Surrogate-model predictions for materials that may not exist (not simulated directly).

crystalline BeBi gate electrode on amorphous Al2O3, with 2 O/nm² at the interface
functional: ML-DFT-r2SCAN
remark: a learned potential made the glass; this method failed a lab check
EWF: 3.97 eV

crystalline Au3Ta gate electrode on amorphous Al2O3, with 7 O/nm² at the interface
functional: ML-DFT-r2SCAN
remark: a learned potential made the glass; this method failed a lab check
EWF: 5.66 eV

crystalline Ti3Mo gate electrode on amorphous SiO2
functional: ML-DFT-r2SCAN
remark: a learned potential made the glass; this method failed a lab check
EWF: 3.76 eV

largely disordered BeHf gate electrode on amorphous ZrO2
functional: ML-DFT-r2SCAN
remark: a learned potential made the glass; this method failed a lab check
EWF: 3.61 eV

Ni3Ti gate electrode on amorphous HfSiO4
functional: ML-DFT-r2SCAN
remark: a learned potential made the glass; this method failed a lab check
EWF: 4.31 eV

Be3Sb gate electrode on amorphous Al2O3, with 7 O/nm² at the interface
functional: ML-DFT-r2SCAN
remark: a learned potential made the glass; this method failed a lab check
EWF: 3.98 eV

BiTa gate electrode on amorphous ZrO2
functional: ML-DFT-r2SCAN
remark: a learned potential made the glass; this method failed a lab check
EWF: 4.28 eV

crystalline NbTc gate electrode on amorphous ZrO2, with 7 O/nm² at the interface
functional: ML-DFT-r2SCAN
remark: a learned potential made the glass; this method failed a lab check
EWF: 4.15 eV

Sr3Pd gate electrode on amorphous ZrO2
functional: ML-DFT-r2SCAN
remark: a learned potential made the glass; this method failed a lab check
EWF: 3.53 eV

FeCd gate electrode on amorphous ZrO2
functional: ML-DFT-r2SCAN
remark: a learned potential made the glass; this method failed a lab check
EWF: 3.88 eV

crystalline TcPt gate electrode on amorphous HfO2
functional: ML-DFT-r2SCAN
remark: a learned potential made the glass; this method failed a lab check
EWF: 4.77 eV

IrSi3 gate electrode on amorphous HfO2
functional: ML-DFT-r2SCAN
remark: a learned potential made the glass; this method failed a lab check
EWF: 3.78 eV

crystalline Rh3Pt gate electrode on amorphous HfSiO4, with 7 O/nm² at the interface
functional: ML-DFT-r2SCAN
remark: a learned potential made the glass; this method failed a lab check
EWF: 6.41 eV

largely disordered BeTa gate electrode on amorphous HfO2, with 4.5 O/nm² at the interface
functional: ML-DFT-r2SCAN
remark: a learned potential made the glass; this method failed a lab check
EWF: 3.76 eV

PbTi on amorphous ZrO2 with 7 O/nm² between them
functional: ML-DFT-r2SCAN
remark: a learned potential made the glass; this method failed a lab check
EWF: 4.05 eV

TaRe gate electrode on amorphous ZrO2
functional: ML-DFT-r2SCAN
remark: a learned potential made the glass; this method failed a lab check
EWF: 3.98 eV

AlRh gate electrode on amorphous ZrO2, with 7 O/nm² at the interface
functional: ML-DFT-r2SCAN
remark: a learned potential made the glass; this method failed a lab check
EWF: 4.36 eV

Cd gate electrode on amorphous HfSiO4, with 2 O/nm² at the interface
functional: ML-DFT-r2SCAN
remark: a learned potential made the glass; this method failed a lab check
EWF: 4.76 eV

Co3Hf gate electrode on amorphous HfO2
functional: ML-DFT-r2SCAN
remark: a learned potential made the glass; this method failed a lab check
EWF: 3.89 eV

largely disordered RuTl gate electrode on amorphous HfO2
functional: ML-DFT-r2SCAN
remark: a learned potential made the glass; this method failed a lab check
EWF: 4.17 eV

Rh3Be gate electrode on amorphous ZrO2
functional: ML-DFT-r2SCAN
remark: a learned potential made the glass; this method failed a lab check
EWF: 4.57 eV

crystalline HfNbN2 gate electrode on amorphous ZrO2
functional: ML-DFT-r2SCAN
remark: a learned potential made the glass; this method failed a lab check
EWF: 3.82 eV

BiHf on amorphous HfO2
functional: ML-DFT-r2SCAN
remark: a learned potential made the glass; this method failed a lab check
EWF: 3.56 eV

crystalline MoZrN2 gate electrode on amorphous ZrO2
functional: ML-DFT-r2SCAN
remark: a learned potential made the glass; this method failed a lab check
EWF: 3.61 eV